| crystal | space group | case | functional | frequency at 90% cumulative lattice thermal conductivity [1/cm] |
|---|---|---|---|---|
| rhombohedral Sr$_{2}$Mg(BO$_{3}$)$_{2}$ | R-3m, rhombohedral | at 300 kelvin | ML-r2SCAN | 301 |